Estimates for ideal, clean interfaces

Q: What does estimated r2SCAN+rVV10 give for Pnma Ir2Si(010) on P-3m1 Ta2C(0001)?
A: The work of separation is 6.09 J/m².